Surrogate-model predictions for materials that may not exist (not simulated directly)

- RuVO5 (P21/c), 300 K: ML-r2SCAN+rVV10 isotopically pure lattice thermal conductivity 9.8 W/(m K)
- Gd3RuO7 (Cmcm): ML-r2SCAN+U and HSE06 static dielectric constant 37.5
- Ti5Al3C (P63/mcm): ML-r2SCAN meta-GGA phonon-limited resistivity at 300 K 100 μΩ cm
- SiSnO3 (P21/m), native tin interstitial: ML-r2SCAN+rVV10 with HSE06 band edges (remark: further charges may be stable) transition level above valence band (+1/0) 2.29 eV
- TlAgHAuBr5 (P21/c): ML-r2SCAN+rVV10 hole mass 1.56 m_e
- a-Hf14.9Al14.1Ga9.2O56.3N5.6: ML-r2SCAN with HSE06's shift (remark: a learned potential made the glass; this method failed a lab check) estimated Tauc gap 4.65 eV
- UTi2Ru3 (F-43m): ML-r2SCAN meta-GGA plasma frequency 3.18 eV
- Be4ZnSi2Te6Se3 (C2/m), 300 K: ML-r2SCAN+rVV10 isotopically pure lattice thermal conductivity 8.5 W/(m K)
- Y2SiS5 (Pbam), P on Si's site: ML-HSE06 hybrid DFT (remark: further charges may be stable) transition level above valence band (0/-1) 1.15 eV
- amorphous SiO2–HfO2 dielectric stack incorporating a layer of Nb–Tl–O with cation fractions of 75% Nb and 25% Tl: ML-r2SCAN meta-GGA (remark: a learned potential made the glass; this method failed a lab check; the HfO2 is largely crystalline) threshold shift -0.426 V
- wurtzite NiO, native oxygen interstitial, at the defect's most favorable μ limit: ML-r2SCAN with HSE06 band edges (remark: further charges may be stable) formation energy with Fermi level in mid gap 2.41 eV
- SrPdBr2F2 (P4mm), (103) surface: ML-r2SCAN meta-GGA surface energy 0.33 J/m²
- Ga3Si4 (I4/mmm): ML-r2SCAN, quasi-harmonic to first order mean linear thermal expansion at 300 K by r2SCAN 13.1 10⁻⁶/K
- Y2MgGeTe6 (R3m): ML-r2SCAN and r2SCAN+rVV10 electronic permittivity 11.0
- MgZn2Cd3Ge6P12 (I-42m): ML-r2SCAN meta-GGA bulk modulus 76 GPa
- Zr18Sc2ZnCo6 (Immm): ML-r2SCAN meta-GGA estimated band gap 0.00 eV
- olivine-type Ca2SiSe4, aluminum-on-silicon substitution, at the defect's most favorable μ limit: ML-r2SCAN+rVV10 with HSE06 band edges (remark: further charges may be stable) formation energy with Fermi level in mid gap -0.07 eV
- Ce2MnTeSe4 (Pmn21): ML-r2SCAN+rVV10 shear modulus 19.6 GPa
- Y2SnS5 (C2/m), (100) facet: ML-r2SCAN meta-GGA ionization energy 6.51 eV
- LaCd(110) [Pm-3m]/ZrSe2(111) [Fm-3m] interface: ML-r2SCAN+rVV10 with HSE06 band edges (remark: this method failed a lab check) electron barrier 0.01 eV
- Rb2PtS2(013) [Immm] with a ZrO2(001) [P42/nmc] overlayer, lattice match 3: ML-r2SCAN+rVV10 with HSE06 band edges valence offset (film less substrate) -3.55 eV
- crystalline Hf3VC4/ZrO2, interfacial oxygen 7 nm⁻²: ML-r2SCAN meta-GGA (remark: a learned potential made the glass) unrelaxed work of separation 3.46 J/m²
- C4H4CoCl2O10Nb4 (P21/m): ML-r2SCAN+rVV10 electron effective mass 7.2 electron masses
- LuNiO2 (Pmmn): ML-r2SCAN+U, with HSE06's ε∞ static dielectric constant 14.0